Estimates for ideal, clean interfaces

| formula | method | remark | result |
|---|---|---|---|
| PtCoO2(01-12) (R-3m) deposited on Pb(100) (Fm-3m) | ML-r2SCAN+rVV10 | - | interface separation energy 1.39 J/m^2 |
| film of TiAl(101) on K-terminated cubic perovskite-structured KMgF3(001) | ML-r2SCAN+rVV10 | this method failed a lab check: a work of adhesion's change between two substrates | work of interfacial separation per unit area 0.36 J/m^2 |
| Pm-3m LaSn3(110) on P63/mmc Tm(0001) | ML-r2SCAN+rVV10 | - | interface separation energy 2.48 J/m^2 |
| W2B(001) (I4/mcm) deposited on LaZn5(10-10) (P6/mmm) | ML-r2SCAN+rVV10 | - | interface separation energy 3.53 J/m^2 |
| Pd3B(110) (Pnma) deposited on In(110) (I4/mmm) | ML-r2SCAN+rVV10 | - | interface separation energy 2.69 J/m^2 |
| Pt(111) (Fm-3m) deposited on FeAs2(101) (Pnnm) | ML-r2SCAN+rVV10 | this method failed a lab check: work of separation | interface separation energy 3.13 J/m^2 |
| NiB(010) (Cmcm) deposited on MoGe2(101) (Pnma) | ML-r2SCAN+rVV10 | - | interface separation energy 2.84 J/m^2 |
| CsAu(100) (Pm-3m) deposited on NaBr(110) (Fm-3m) | ML-r2SCAN+rVV10 | - | interface separation energy 0.39 J/m^2 |
| PtCoO2(01-12) (R-3m) deposited on GeTe(11-20) (R3m) | ML-r2SCAN+rVV10 | this method failed a lab check: work of separation | interface separation energy 1.18 J/m^2 |
| ZrB2(10-11) (P6/mmm) deposited on TlSbTe2(0001) (R-3m) | ML-r2SCAN+rVV10 | this method failed a lab check: work of separation | interface separation energy 0.68 J/m^2 |
| Ag2F(01-11) (P-3m1) deposited on Al(111) (Fm-3m) | ML-r2SCAN+rVV10 | - | interface separation energy 2 J/m^2 |
| YCu5(0001) (P6/mmm) deposited on NdSe(100) (Fm-3m) | ML-r2SCAN+rVV10 | - | interface separation energy 1.69 J/m^2 |
| MnF2(100) (P42/mnm) deposited on BiNbO4(010) (Pnna) | ML-r2SCAN+rVV10 | - | interface separation energy 0.3 J/m^2 |
| SrPd5(10-10) (P6/mmm) deposited on Ta3B2(110) (P4/mbm) | ML-r2SCAN+rVV10 | - | interface separation energy 4.71 J/m^2 |
| TlBr(110) (Pm-3m) deposited on La2O3(110) (Ia-3) | ML-r2SCAN+rVV10 | - | interface separation energy 0.8 J/m^2 |
| Co2Si(100) (Pnma) deposited on MgTe(10-10) (P63mc) | ML-r2SCAN+rVV10 | this method failed a lab check: work of separation | interface separation energy 1.52 J/m^2 |
| Fm-3m ScSb(100) on P63/mmc Cd(0001) | ML-r2SCAN+rVV10 | - | interface separation energy 0.81 J/m^2 |
| VB2(10-11) (P6/mmm) deposited on Sn(110) (I41/amd) | ML-r2SCAN+rVV10 | - | interface separation energy 1.55 J/m^2 |
| P63/mmc Os(10-10) on Fm-3m MgS(100) | ML-r2SCAN+rVV10 | this method failed a lab check: work of separation | interface separation energy 1.38 J/m^2 |
| I41/amd ScVO4(101) on I41/a BaMoO4(001) | ML-r2SCAN+rVV10 | - | interface separation energy 1.02 J/m^2 |
| Bi2O2Se(101) (I4/mmm) deposited on CaAgAs(10-10) (P-62m) | ML-r2SCAN+rVV10 | - | interface separation energy 0.93 J/m^2 |
| La(100) (Fm-3m) deposited on Mo2N(101) (I41/amd) | ML-r2SCAN+rVV10 | - | interface separation energy 3.43 J/m^2 |
| Pm-3m TmAu(110) on Pm-3m CoAl(110) | ML-r2SCAN+rVV10 | - | interface separation energy 3.03 J/m^2 |
| Pt6Si5(001) (P21/m) deposited on PdCoO2(01-12) (R-3m) | ML-r2SCAN+rVV10 | - | interface separation energy 2.81 J/m^2 |
| I-4 Ni3P(101) on Cmcm CaTi2O4(010) | ML-r2SCAN+rVV10 | - | interface separation energy 2.28 J/m^2 |
| SrTe(100) (Fm-3m) deposited on BAsO4(100) (I-4) | ML-r2SCAN+rVV10 | - | interface separation energy 0.41 J/m^2 |
| Hf3AlN(021) (Cmcm) deposited on ZnO(10-10) (P63mc) | ML-r2SCAN+rVV10 | this method failed a lab check: work of separation | interface separation energy 2.89 J/m^2 |
| TaP(101) (I41md) deposited on Fe(100) (Im-3m) | ML-r2SCAN+rVV10 | - | interface separation energy 4.11 J/m^2 |
| film of Li(110) on VSi-terminated A15-structured V3Si(001) | ML-r2SCAN+rVV10 | this method has passed no lab check, and failed one on pairs that react | work of interfacial separation per unit area 2.16 J/m^2 |
| Zr2Ni(101) (I4/mcm) deposited on Te(10-10) (P3121) | ML-r2SCAN+rVV10 | this method failed a lab check: work of separation | interface separation energy 3.38 J/m^2 |
| AlTi4N3(0001) (P63/mmc) deposited on RhSi(100) (P213) | ML-r2SCAN+rVV10 | - | interface separation energy 4.53 J/m^2 |
| Mo5Si3(100) (I4/mcm) deposited on YZn(100) (Pm-3m) | ML-r2SCAN+rVV10 | - | interface separation energy 3.52 J/m^2 |